Approximate values from a learned model for possibly hypothetical materials (not simulated directly).

[ML-HSE06 with spin–orbit coupling] InGaAs (In fraction 0.5625)/MgS on GaAs(001) (remark: this method failed a lab check): E_c(second layer) - E_c(first layer) = 1.00 eV
[ML-HSE06 with spin–orbit coupling] AlGaN (Al fraction 0.0625)/InGaN (In fraction 0.375) on Al₀.₅₆₂₅Ga₀.₄₃₇₅N(0001) (remark: this method failed a lab check): E_c(second layer) - E_c(first layer) = -1.06 eV
[ML-HSE06 with spin–orbit coupling] InAlAs (In fraction 0.75)/GaAsSb (Sb fraction 0.625) on InP(110) (remark: this method failed a lab check): E_c(second layer) - E_c(first layer) = 0.33 eV
[ML-HSE06 with spin–orbit coupling] In0.1875Al0.125Ga0.6875As0.9375P0.0625/Al0.75Ga0.25As0.375P0.625 on Si0.25Ge0.75(110) (remark: this method failed a lab check): E_c(second layer) - E_c(first layer) = 0.01 eV
[ML-HSE06 with spin–orbit coupling] InAlAs (In fraction 0.6875)/GaAsSb (Sb fraction 0.5625) on InP(001) (remark: this method failed a lab check): E_c(second layer) - E_c(first layer) = 0.25 eV
[ML-HSE06 with spin–orbit coupling] Hg0.6875Zn0.1875Cd0.125S0.0625Te0.9375/ZnTe on CdTe(001) (remark: this method failed a lab check): E_c(second layer) - E_c(first layer) = 1.18 eV
[ML-HSE06 with spin–orbit coupling] AlGaAs (Al fraction 0.75)/Al₀.₈₇₅Ga₀.₁₂₅As₀.₇₅P₀.₂₅ on AlP(001) (remark: this method failed a lab check): E_c(second layer) - E_c(first layer) = -0.11 eV
[ML-HSE06 with spin–orbit coupling] AlAsSb (Sb fraction 0.8125)/InAlP (In fraction 0.9375) on GaSb(001) (remark: this method failed a lab check): E_c(second layer) - E_c(first layer) = -0.79 eV
[ML-HSE06 with spin–orbit coupling] GaAs0.625P0.125Sb0.25/Cd0.875Mg0.125S0.3125Se0.6875 on AlP(001) (remark: this method failed a lab check): E_c(second layer) - E_c(first layer) = -0.72 eV
[ML-HSE06 with spin–orbit coupling] MgTe/Hg₀.₅Mg₀.₅S₀.₁₂₅Se₀.₁₂₅Te₀.₇₅ on MgTe(110) (remark: this method failed a lab check): E_c(second layer) - E_c(first layer) = -1.45 eV
[ML-HSE06 with spin–orbit coupling] AlAs0.1875Sb0.8125/In0.5625Al0.4375As on GaP0.125Sb0.875(001) (remark: this method failed a lab check): E_c(second layer) - E_c(first layer) = -0.72 eV
[ML-HSE06 with spin–orbit coupling] In₀.₃₁₂₅Ga₀.₆₈₇₅As₀.₃₇₅P₀.₆₂₅/GaP on GaAs(001) (remark: this method failed a lab check): E_c(second layer) - E_c(first layer) = -0.05 eV
[ML-HSE06 with spin–orbit coupling] Hg₀.₂₅Zn₀.₇₅Se₀.₆₂₅Te₀.₃₇₅/In₀.₈₇₅Ga₀.₁₂₅Sb₀.₆₈₇₅P₀.₃₁₂₅ on In₀.₁₂₅Ga₀.₈₇₅As(001) (remark: this method failed a lab check): E_c(second layer) - E_c(first layer) = -0.08 eV
[ML-HSE06 with spin–orbit coupling] AlGaAs (Al fraction 0.9375)/GaAsSb (Sb fraction 0.9375) on GaSb(110) (remark: this method failed a lab check): E_c(second layer) - E_c(first layer) = 0.19 eV
[ML-HSE06 with spin–orbit coupling] InAlAs (In fraction 0.875)/ZnTe on In₀.₈₇₅Al₀.₁₂₅As(001) (remark: this method failed a lab check): E_c(second layer) - E_c(first layer) = 1.40 eV
[ML-HSE06 with spin–orbit coupling] AlGaP (Al fraction 0.5)/GaAsP (P fraction 0.5) on GaAs(001) (remark: this method failed a lab check): E_c(second layer) - E_c(first layer) = 0.37 eV
[ML-HSE06 with spin–orbit coupling] Cd₀.₄₃₇₅Mg₀.₅₆₂₅S₀.₂₅Se₀.₇₅/InP on Al₀.₅₆₂₅Ga₀.₄₃₇₅P(001) (remark: this method failed a lab check): E_c(second layer) - E_c(first layer) = -0.05 eV
[ML-HSE06 with spin–orbit coupling] InP0.8125Sb0.1875/In0.5625Al0.4375As0.5625P0.4375 on In0.125Al0.875As(001) (remark: this method failed a lab check): E_c(second layer) - E_c(first layer) = 0.45 eV
[ML-HSE06 with spin–orbit coupling] ZnCdSe (Zn fraction 0.5625)/Cd₀.₂₅Mg₀.₇₅S₀.₃₇₅Se₀.₆₂₅ on In₀.₂₅Al₀.₇₅Sb(001) (remark: this method failed a lab check): E_c(second layer) - E_c(first layer) = 0.63 eV
[ML-HSE06 with spin–orbit coupling] InGaSb (In fraction 0.1875)/AlGaSb (Al fraction 0.125) on Al₀.₂₅Ga₀.₇₅Sb(001) (remark: this method failed a lab check): E_c(second layer) - E_c(first layer) = 0.17 eV
[ML-HSE06 with spin–orbit coupling] SiGe (Ge fraction 0.1875)/SiGe (Ge fraction 0.21875) on Si₀.₅Ge₀.₅(001) (remark: this method failed a lab check): E_c(second layer) - E_c(first layer) = 0.03 eV
[ML-HSE06 with spin–orbit coupling] In0.5625Ga0.4375As/In0.5625Ga0.4375As on InP(001) (remark: this method failed a lab check): E_c(second layer) - E_c(first layer) = 0.00 eV
[ML-HSE06 with spin–orbit coupling] In₀.₅₆₂₅Ga₀.₄₃₇₅As₀.₈₇₅Sb₀.₁₂₅/InGaAs (In fraction 0.8125) on GaAs(001) (remark: this method failed a lab check): E_c(second layer) - E_c(first layer) = -0.15 eV
[ML-HSE06 with spin–orbit coupling] SiGe (Ge fraction 0.125)/Si₀.₅Ge₀.₃₇₅Sn₀.₁₂₅ on Cd₀.₆₂₅Mg₀.₃₇₅S(110) (remark: this method failed a lab check): E_c(second layer) - E_c(first layer) = 0.29 eV
[ML-HSE06 with spin–orbit coupling] Al₀.₅Ga₀.₅As₀.₁₂₅Sb₀.₈₇₅/AlGaSb (Al fraction 0.0625) on InAs₀.₅₆₂₅P₀.₄₃₇₅(001) (remark: this method failed a lab check): E_c(second layer) - E_c(first layer) = -0.21 eV
[ML-HSE06 with spin–orbit coupling] In₀.₁₈₇₅Al₀.₇₅Ga₀.₀₆₂₅As/Zn₀.₆₈₇₅Mg₀.₃₁₂₅S₀.₈₇₅Se₀.₁₂₅ on InP(001) (remark: this method failed a lab check): E_c(second layer) - E_c(first layer) = -0.15 eV
[ML-HSE06 with spin–orbit coupling] GaAsSb (Sb fraction 0.875)/AlAsSb (Sb fraction 0.875) on InP(001) (remark: this method failed a lab check): E_c(second layer) - E_c(first layer) = 0.05 eV
[ML-HSE06 with spin–orbit coupling] Al0.3125Ga0.6875As/In0.6875Al0.3125As0.125P0.875 on InP(110) (remark: this method failed a lab check): E_c(second layer) - E_c(first layer) = 0.23 eV
[ML-HSE06 with spin–orbit coupling] Al₀.₃₁₂₅Ga₀.₆₈₇₅As₀.₆₈₇₅Sb₀.₃₁₂₅/In₀.₆₈₇₅Al₀.₂₅Ga₀.₀₆₂₅As on InAs(001) (remark: this method failed a lab check): E_c(second layer) - E_c(first layer) = -0.32 eV
[ML-HSE06 with spin–orbit coupling] Hg₀.₁₂₅Cd₀.₈₇₅S₀.₆₈₇₅Se₀.₂₅Te₀.₀₆₂₅/CdS on GaSb(001) (remark: this method failed a lab check): E_c(second layer) - E_c(first layer) = 0.21 eV
[ML-HSE06 with spin–orbit coupling] GaAsSb (Sb fraction 0.75)/InAlP (In fraction 0.3125) on GaAs(001) (remark: this method failed a lab check): E_c(second layer) - E_c(first layer) = -0.20 eV
[ML-HSE06 with spin–orbit coupling] GaSb/In₀.₆₂₅Al₀.₃₇₅As₀.₆₈₇₅Sb₀.₃₁₂₅ on GaSb(110) (remark: this method failed a lab check): E_c(second layer) - E_c(first layer) = -0.41 eV